Values estimated by a neural network (not simulated directly):

We ran ML-r2SCAN on YSi on a H-terminated diamond(001) substrate and found that its specific interface energy γi is 1.39 J/m^2. We ran ML-RPBE on the (110) surface of Ta4SiN2 (No. 63) and found that its adsorption energy of atomic hydrogen at the GGA-RPBE level is -0.84 eV.